Output of a DFT surrogate

Task: estimate the ML-DFT-r2SCAN result for SrNiRh2Ga4 [P1, No. 1].
Answer: plasma frequency 3.33 eV